Machine-learning estimates, not calculations

Within ML-estimated r2SCAN, Si_i(0) in HfO2 [P21/c] (monoclinic) is found to have a diffusion barrier of 2.24 eV. Mobile interstitial Br carrying total charge +1 in zinc-blende GaP was studied in ML-HSE06, where its diffusion barrier equals 1.28 eV. Within ML-HSE06, Ta_i in charge state +2 in rutile TiO2 is found to have an activation energy for migration of 1.9 eV. Vacancy-mediated H_Si (V_Si partner), q = +1 in SiC [F-43m] (3C) was studied in ML-r2SCAN, where its migration enthalpy equals 4.23 eV. Diffusion of interstitial vanadium in hexagonal BeO (beryllium oxide) [P6_3mc] (wurtzite, charge state +2) was studied in ML-estimated HSE06, where its migration barrier equals 1.92 eV. Within surrogate HSE06, S_int, q = 0 in La2O3 (hexagonal) is found to have a rate-limiting migration barrier of 0.97 eV. Within estimated r2SCAN, Cd migration by the interstitial mechanism in Si3N4 [P63/m] (β-phase, charge 0) is found to have a diffusion barrier of 0.07 eV. Within estimated HSE06, Hf(Ga) diffusing via V(Ga), q = +2 in zinc-blende GaSb is found to have a migration barrier of 1.92 eV. The Ga_In–V_In complex in the -3 charge state in bixbyite In2O3 was studied in ML-predicted r2SCAN, where its migration barrier equals 2.13 eV. Within estimated r2SCAN, the interstitial N atom in charge state +1 in monoclinic ZrO2 is found to have a rate-limiting migration barrier of 2.36 eV. The W_In–V_In complex in charge state -2 in zinc-blende InP was studied in ML-predicted r2SCAN, where its kinetic barrier to long-range diffusion equals 2.03 eV. Within ML-estimated r2SCAN, Ta on the Ga site paired with a Ga vacancy [-2] in wurtzite GaN is found to have a migration barrier of 2.44 eV. S migration by the interstitial mechanism in GeO2 [P3121] (α-quartz, charge -2) was studied in surrogate HSE06, where its diffusion barrier equals 0.49 eV. Interstitial Mo atoms [+3] in LaAlO3 [R-3c] (rhombohedral) was studied in estimated r2SCAN, where its activation energy for migration equals 2.41 eV. Within ML-predicted r2SCAN, Bi on interstitial sites carrying total charge +3 in LiTaO3 (rhombohedral) is found to have a migration enthalpy of 2.06 eV. Within ML-r2SCAN, Sn migration by the interstitial mechanism in CaF2 [Fm-3m] (fluorite-type, charge +4) is found to have a migration barrier of 2.7 eV. Within estimated r2SCAN, interstitial zirconium diffusion in CdTe [F-43m] (zinc-blende, charge +4) is found to have a hopping barrier for long-range diffusion of 1.45 eV. Interstitially diffusing P with charge +1 in zinc-blende AlAs was studied in ML-estimated r2SCAN, where its migration barrier equals 0.86 eV. Within ML-predicted HSE06, the interstitial Pd atom in charge state +2 in Ge [Fd-3m] (diamond-cubic) is found to have a rate-limiting migration barrier of 0.52 eV. Within surrogate r2SCAN, Ba_W–V_W pair in W [Im-3m] (bcc) is found to have a migration barrier of 2.32 eV. N_i, q = -1 in HfSiO4 [I41/amd] (zircon-type) was studied in ML-predicted r2SCAN, where its energy barrier for diffusion (excluding formation) equals 1.23 eV. Within ML-HSE06, interstitial hafnium diffusion in Si [Fd-3m] (diamond-cubic, charge +4) is found to have a long-range migration barrier of 1.76 eV. Within ML-estimated r2SCAN, nickel migration by the vacancy mechanism in BAs [F-43m] (zinc-blende, on B's site, paired with a vacancy of B, charge +2) is found to have an energy barrier for diffusion (excluding formation) of 3.92 eV. Within surrogate r2SCAN, Sr_i^+2 in C (diamond-cubic) is found to have a migration barrier of 2.72 eV.